# Properties predicted by machine learning for known or invented materials (not first-principles results)

We ran ML-r²SCAN+rVV10 on MnS4 in No. 15 and found that its effective mass of a hole (m*_h) is 1.61 m_e.